Properties predicted by machine learning for known or invented materials.

At the ML-HSE06 + spin-orbit coupling level, the Ga0.4375In0.5625P/Ge0.0625Si0.9375 interface (substrate: Si0.835Ge0.165(001)) (remark: this method failed a lab check) shows an electron barrier from the first layer into the second of -0.39 eV.
According to ML-r²SCAN, the (231) face of Sc4Rh [I4/m] has a work function of 3.31 eV.
According to ML-r²SCAN, Bi4In9Al9Mg2 [I4/m] has an estimated band gap of 0.00 eV.
According to ML-r²SCAN, the (-212) face of Nd9La4Si2S11 [P-1] has a surface energy of 0.68 J/m².
According to ML-r2SCAN with HSE06 band edges, the TaV2/germanium(111) contact (remark: this method failed a lab check) has an electron barrier of 0.55 eV.
At the ML-HSE level, Sb_i in Li3SbO3 [I-43m] (remark: further charges may be stable) shows a transition level above valence band (+1/0) of 2.35 eV.
At the ML-r2SCAN+rVV10 with HSE06 band edges level, indium(101)/paratellurite-type tellurium dioxide (100) shows an electron barrier of 1.61 eV.
According to ML-r2SCAN+U, AgMnPO4 [Pnma] (remark: without LO-TO splitting) has a highest zone-center phonon of 1074 cm⁻¹.
At the ML-r2SCAN+U level, the (010) surface of V2GeO4 [Pnma] (from the bulk band edges) shows an ionization energy of 3.99 eV.
At the ML-HSE06 + spin-orbit coupling level, the Ga0.8125Al0.1875Sb/Ga0.5625In0.4375P interface (substrate: In0.125Al0.875Sb(110)) (remark: this method failed a lab check) shows a hole barrier from the first layer into the second of 0.48 eV.
According to ML-HSE, Nb4BaO11 [P6322] has an electronic permittivity of 5.16.
At the ML-r²SCAN level, In5CuSe8 [P21/c] shows a formation energy of -0.64 eV per atom.